Compound  Functional  Interface energy [J/m²]
Sc3Si5 on CdS(0001)  ML-r2SCAN meta-GGA  -1.08
YIn3–zinc selenide (110) interface  ML-r2SCAN meta-GGA  -0.30
Pd2Ga on GaAs(001)  ML-r2SCAN meta-GGA  0.94
molybdenum phosphide–Ga2AsP(001) interface  ML-r2SCAN meta-GGA  1.44
La3Sn7–CdZnTe2(001) interface  ML-r2SCAN meta-GGA  -0.44
rhodium–3C-SiC(001) interface  ML-r2SCAN meta-GGA  0.53
yttrium monoselenide–gallium antimonide (001) interface  ML-r2SCAN meta-GGA  -0.03
TaB on AlP(110)  ML-r2SCAN meta-GGA  1.98